monoclinic V2U2BiKO12 (space group Pc) by ML-r2SCAN -> electronic permittivity by r2SCAN 4.95
trigonal Ga3Zn2Mn2TiHf (space group P-3m1) by ML-r2SCAN -> plasma frequency 3.12 eV
monoclinic Bi2PbO4 (space group C2), T/K = 300 by ML-r2SCAN -> isotopically pure lattice thermal conductivity 1.17 W/(m K)
monoclinic AuCuSe (11-1) surface (space group C2/m) by an ML model of the study of adsorption in HSE06 (starting from r²SCAN's structures) -> adsorption energy of O by HSE06 2.49 eV
trigonal Ti3O(10-10)/tetragonal La2O2Te(101) contact by ML-r²SCAN+rVV10 with HSE06 band edges (remark: this method failed a lab check) -> electron barrier 0.53 eV
tetragonal Mg2Ga3Cu9Ge4Pd4 (space group P-4m2) by ML-r2SCAN -> plasma frequency 5.59 eV
orthorhombic In2PdSr (010) surface (space group Cmcm) by ML-r2SCAN -> work function 2.60 eV
TaBi gate electrode on HfO2 by ML-r2SCAN (remark: a learned potential made the glass; this method failed a lab check) -> effective work function 4.22 eV
trigonal Zn2SrBa3Br8Cl4 (space group P3m1) by ML-r²SCAN+rVV10 -> shear modulus 9.7 GPa
tetragonal GaCuSiSe4 (space group I-4), neutral vacancy on the selenium sublattice, Se-rich limit by ML-r2SCAN -> formation energy 2.61 eV
In2AsP(001)–Na interface by ML-r2SCAN -> interface energy -0.83 J/m²
trigonal Ti6N (space group P-31m) by ML-r²SCAN+rVV10 -> shear modulus 72 GPa
amorphous Ga2O3/Ta2O5-doped HfO2 (5.9 mol% Ga2O3 and 2.2 mol% Ta2O5) by ML-r²SCAN with HSE06's shift (remark: a learned potential made the glass; this method failed a lab check) -> estimated Tauc gap 5.26 eV
hexagonal Mo2ZrC3 (space group P6_3/mmc) by ML-LDA -> formation energy -0.41 eV per atom
tetragonal AlYAg2 (space group I4/mmm) by ML-r2SCAN -> formation energy -0.30 eV per atom
non-crystalline In0.28Ge0.41As0.31 by ML-r²SCAN+rVV10 (remark: a learned potential made the glass) -> Young's modulus 55 GPa
AlGaAs2(110)–NbRh3 interface by ML-r²SCAN with HSE06 band edges (remark: this method failed a lab check) -> electron barrier 0.84 eV
orthorhombic HgSbF7 (space group Pnma) by ML-r2SCAN -> electronic permittivity 2.43
cubic GaN (gallium mononitride) (space group F-43m), manganese substituting for gallium by ML-HSE06 (remark: further charges may be stable) -> transition level above valence band (0/-1) 1.64 eV
Ti3Mn gate electrode on ZrO2 by ML-r2SCAN (remark: a learned potential made the glass) -> unrelaxed work of separation 4.31 J/m²
non-crystalline Pb0.63Y0.37O1.19 by ML-r²SCAN+rVV10 (remark: a learned potential made the glass) -> formation energy -2.21 eV/atom
hexagonal Sc6Al3N4 (space group P6_3/mmc) by ML-r2SCAN -> estimated band gap 0.00 eV
monoclinic Rb2Cs4Si2O7 (space group P2_1/c) by ML-HSE06 -> estimated band gap 4.76 eV
monoclinic Ba5CaTe6 (space group C2/m) by ML-r²SCAN+rVV10 -> mean electron effective mass 0.38 electron masses